{"formula": "Hf2MnFeF12", "sg": "P-3m1", "xc": "ML-r2SCAN+U", "shear modulus [GPa]": 29}
{"formula": "LaGaxSc1−xO3 (x = 0.75)/BaTixGe1−xO3 (x = 0.25) heterojunction, (001) orientation, at the in-plane lattice constant of Ba0.5Sr0.5Hf0.75Sn0.25O3", "xc": "an ML model of a dielectric-dependent hybrid with spin–orbit coupling", "remark": "this method failed a lab check", "electron barrier from the first layer into the second [eV]": -3.1}